Values estimated by a neural network for real and hypothetical materials (not first-principles results):

Formula & Symmetry & System & Theory & Remark & Result \\
\hline
monoclinic Co$_{4}$Fe$_{9}$La$_{3}$C$_{2}$ & C2/m & - & ML-r²SCAN, from the Fermi surface & - & average plasma frequency 1.97 eV \\
single-layer antimonene contacted by Pd(110) & - & - & ML-r²SCAN+rVV10 & - & unrelaxed W$_{sep}$ 3.13 J/m^2 \\
tetragonal Sn & I4$_{1}$/amd & dilute solid solution of rhenium & ML-DFT (r2SCAN) & - & solution enthalpy referenced to the pure solute element 2.63 eV \\
single-layer WSSe (Se side down) contacted by HfSiS & - & - & ML-r²SCAN+rVV10 & - & unrelaxed W$_{sep}$ 0.30 J/m^2 \\
amorphous lutetium-boron-phosphorus (10 at.% Lu, 75 at.% B and 15 at.% P) & - & - & ML-DFT (r2SCAN) & a learned potential made the glass & energy of formation -0.23 eV atom⁻¹ \\
film of amorphous Sn$_{0.7}$Zr$_{0.3}$O$_{1.45}$N$_{0.36}$ on Si & - & - & ML-r²SCAN with hybrid band edges & a learned potential made the glass; this method failed a lab check & conduction-band edge of the insulator above that of the semiconductor -0.43 eV \\
monoclinic Mg$_{3}$Rb$_{2}$Br$_{8}$ & C2/m & - & ML-r²SCAN+rVV10 & - & valence-band hole effective mass 4.6 mₑ \\
tetragonal AgK$_{5}$O$_{2}$Te & P4/mmm & - & ML-r²SCAN+rVV10 & - & ΔE$_{f}$ -1.17 eV atom⁻¹ \\